Ta2Ni3O10 (P21/m)
functional: ML-r²SCAN+U, with HSE06's ε∞
static dielectric constant: 20.1

monoclinic arsenic(III) oxide (P2₁)
functional: ML-r²SCAN+D4
static dielectric constant: 7.0

tetragonal ordered CdTe₀.₂S₀.₈ (I4̄m2)
functional: ML-r²SCAN and r²SCAN+rVV10
static dielectric constant: 9.5

monoclinic SrCa₂O₃F₃ (Cm)
functional: ML-r²SCAN
static dielectric constant: 8.3

monoclinic Y₂Ag₂O₃Se (Cm)
functional: ML-r²SCAN and r²SCAN+rVV10
static dielectric constant: 17.6

cubic Sr₂AuAs (Fm3̄m)
functional: ML-r²SCAN and r²SCAN+rVV10
static dielectric constant: 34.0

triclinic ordered Hf₀.₇₅Zr₀.₂₅GaBO₅ (P1̄)
functional: ML-r²SCAN
static dielectric constant: 14.8

monoclinic BaCoSbO₅ (C2/c)
functional: ML-r²SCAN+U and HSE06
static dielectric constant: 14.9

MoCl3 (Fm-3m)
functional: ML-r²SCAN+U+rVV10 and HSE06
static dielectric constant: 4.66

Nd4O4S3 (Amm2)
functional: ML-r²SCAN
static dielectric constant: 15.6

rhombohedral InSb₃O₆ (R3̄)
functional: ML-r²SCAN+U and HSE06
static dielectric constant: 15.7

triclinic RaAu₂O₄ (P1)
functional: ML-r²SCAN
static dielectric constant: 9.5